Estimates, from a fitted model

For each compound: ML-estimated Debye temperature [kelvins]; ML-estimated enthalpy of formation [eV per atom]; ML-estimated incompressibility [GPa]; ML-estimated modulus of rigidity [GPa]
SmRu1.82Co0.18Ge2 310, -0.67, 130, 62
YbAl3.8Ru8.2 350, -0.36, 210, 77
CuGa3Sr 310, -0.41, 64, 37.4
CoK2Se2 190, -1.01, 23, 9.9
Zr2Ni0.84Fe0.16 220, -0.34, 110, 24.1
RuTbC 320, -0.45, 160, 63
Pd2Mn (P6/mmm) 310, -0.34, 140, 58
Gd3Se3F2 260, -2.88, 79, 39.6
ZnBeNdSi2P5 430, -0.63, 80, 49.9
CaSi3Au 380, -0.36, 100, 45.1
Ni2AlLi 460, -0.41, 120, 61
Ag0.77Sn0.23 200, -0.04, 90, 24.5
Mn2.11B2Fe0.04Ir5 300, -0.34, 270, 108
CdBe2As2 330, -0.22, 74, 37.9
Mn2Te2.8S0.2O8 270, -1.51, 47, 22.0
Cu13Eu 310, -0.06, 120, 46.3